Estimated by a model fitted to DFT

crystal; symmetry; system; method; remark; result
θ-Al2O3; -; Si_Al-Ti_Al pair; ML-estimated HSE06; shallow levels aren't counted; E(+1/0) − E_VBM 5.15 eV
β-gallium sesquioxide; -; vanadium interstitial next to a Zn dopant on a Ga site; ML-predicted DFT-HSE06; shallow levels aren't counted; transition level above valence band (+2/+1) 2.48 eV
wurtzite AlN; P63mc; one Mo atom in place of a host Al atom paired with Si substituting for N at nearest-neighbour distance; ML-predicted HSE06; shallow levels aren't counted; position of the +4/+3 level above the VBM 0.33 eV
4H-SiC; -; nearest-neighbor pair of a Mn atom occupying a C site and Bi on the Si site; ML-predicted HSE06; shallow levels aren't counted; energy of the +1/0 transition above the valence band top 1.58 eV